# Neural-network predictions for real and hypothetical materials

According to ML-r²SCAN, SeO3 in R-3c, no. 167 has a widest phonon gap of 58 cm-1.
At the ML-r2SCAN+rVV10 level, H25C25Br2N3O10 in Pnna, no. 52 shows a widest phonon gap of 1315 cm-1.
According to ML-r²SCAN, InFeTeO6 in P-31c has a widest phonon gap of 29 cm-1.
At the ML-r2SCAN+rVV10 level, Ba2Cu2PdS5 in C2/m shows a widest phonon gap of 29 cm-1.
According to ML-r2SCAN+U+rVV10, PtF5 in C2/c, no. 15 has a widest phonon gap of 120 cm-1.
According to ML-r²SCAN, CaVTe3 in Cc, no. 9 has a widest phonon gap of 18 cm-1.
At the ML-r²SCAN level, Mg3VO2N2 in R-3m, no. 166 shows a widest phonon gap of 0 cm-1.
According to ML-r²SCAN, Zr3TiAs4 in R-3m, no. 166 has a widest phonon gap of 14 cm-1.